Estimates, from a fitted model

# ML-estimated band gap [eV]; ML-estimated maximum zone-centre phonon frequency [cm-1]; ML-estimated heat conductivity [W/(m K)]
Li0.96K0.04Br 7.35 188 1.38
Be0.25Zn0.75Se 3.20 479 5.7
LuBr3 5.25 209 1.48
Cs2Hg3O4 2.69 624 0.97
Fe0.6Co0.4BaMo3O8 1.04 789 3.23
Cu2ZnBaO4 1.46 614 3.07
KSr0.98Ca0.02CO3F 6.41 1436 1.67
Zn0.02Cd0.98O 2.48 329 6.1
Rb2ReCl5.7Br0.3 2.06 352 0.72
Li2BeSnS4 (Pmn21, orthorhombic) 3.17 561 4.25
Ba2ZnS5 2.76 440 1.12
RbBa2VO4 (Ama2, orthorhombic) 1.98 690 1.33
AgZn3Sn3BeSb7 0.44 357 1.33
TaTlSe2S7 (Cmcm) 1.49 467 0.90
GaN0.98Bi0.02 (F-43m, cubic) 2.75 659 65
Sr3La2Se2S4 2.79 279 1.43
Ca0.3Sr1.7YRuO6 1.44 769 2.59
InHg4As4.03Br1.97 1.45 257 0.59
In0.7Ga0.3P0.556Sb0.444 (F-43m) 0.77 329 4.55
Ir4S3B2 1.81 755 13.2
NaCd4Ga0.24P2.76 1.08 290 1.76
Sr0.9955La0.003Zr0.2Pt0.8O3 (Pnma, orthorhombic) 1.96 711 2.12
Mg0.52Zn0.48Ga2O4 4.76 733 7.9
GaO3Sc 4.93 702 11.5